Machine-learning estimates for possibly hypothetical materials (not simulated directly):

We ran ML-r2SCAN on the (022̄1) surface plane of trigonal K₃Si₂Te₁₀Ti₃ (P3̄m1) and found that its E_vac − E_F is 4.24 eV.

We ran ML-PBEsol on rhombohedral K₁₆Mg₃S₃₂Ti₉W₆ (R3̄m) and found that its bulk modulus is 56 GPa.

When Pm-3m MgAu(100) on F-43m BeTe(100) is calculated with ML-r²SCAN+rVV10 (remark: this method failed a lab check), the work of separation is 1.29 J/m2.

When monoclinic NbO₄Y (C2/c) is calculated with ML-HSE06 (remark: without LO-TO splitting), the highest-frequency Γ mode without LO–TO splitting is 820 cm-1.